## NiO2 in P-3m1, Cl_{O} defect
ML-r2SCAN+rVV10 with HSE06 band edges results
remark: further charges may be stable
(0/+1) defect level above the top of the valence band: 1.59 eV

## ordered Rb1.5Cs0.5BeH4 in P-3m1
ML-r2SCAN results
electron band mass: 0.70 m_0